Estimates, from a fitted model

Columns: ML-estimated polycrystalline bulk modulus [GPa]; ML-estimated formation enthalpy [eV per atom]
LiGd6Ag21 77, -0.19
Ti3Si0.29Ge0.71C2 180, -0.90
Ca1.14Ni12.86P7 170, -0.63
ZrMn5B3 190, -0.44
SrSi2NiO6 (C2/c) 110, -2.88
Si0.15Cu0.03Zn0.96C0.85Pb0.01O3 120, -1.78
Mg0.94Mn0.06O2H2 42, -1.88
LiMn2Ag3O6 110, -1.31
NaCd(NO2)3 (R3) 33, -0.66
ScSbTeSe2 38, -0.95
GdCaIO2 57, -3.15
MnCoPd 140, -0.19
BCa3N7Sn3 120, -0.72
LaCrAs3 100, -0.81
Ge0.14Sn0.86S 33, -0.48
Ni7C3 210, 0.07